Machine-learning estimates for real and hypothetical materials (not first-principles results).

When Li3LuB3N3O15 (P-1) is calculated with ML-DFT (r2SCAN), the Frohlich coupling strength for holes is 12.1.
When K2TeBr6 (I4/m) is calculated with ML-r²SCAN+rVV10 and r²SCAN, the Frohlich coupling strength for holes is 4.6.
When BiPO4 (P6222) is calculated with ML-DFT (r2SCAN), the Frohlich coupling strength for holes is 5.4.
We ran ML-DFT (r2SCAN) on RbNb3O8 (Cc) and found that its Frohlich coupling strength for holes is 6.6.
When BaTa2O6 (C2/m) is calculated with ML-DFT (r2SCAN), the Frohlich coupling strength for holes is 4.6.
When ordered Ta0.25Nb0.75AgTeO6 (P21/c) is calculated with ML-DFT (r2SCAN), the Frohlich coupling strength for holes is 5.9.
We ran ML-r²SCAN+rVV10 and r²SCAN on ZnAlPTe (R3m) and found that its Frohlich coupling strength for holes is 0.36.
When zirconium titanium indium nitride (ZrTiIn3N5) (Cm) is calculated with ML-DFT (r2SCAN), the Frohlich coupling strength for holes is 1.16.
When cesium zinc hydride (Cs2ZnH4) (Pnma) is calculated with ML-DFT (r2SCAN), the Frohlich coupling strength for holes is 5.6.
When potassium dysprosium selenide (KDySe2) (R-3m) is calculated with ML-r²SCAN+rVV10 and r²SCAN, the Frohlich coupling strength for holes is 1.96.
We ran ML-DFT (r2SCAN) on radium magnesium tungsten oxide (Ra2MgWO6) (Fm-3m) and found that its Frohlich coupling strength for holes is 4.2.
When magnesium chloride (MgCl2) (P-3m1) is calculated with ML-r²SCAN+rVV10 and r²SCAN, the Frohlich coupling strength for holes is 4.5.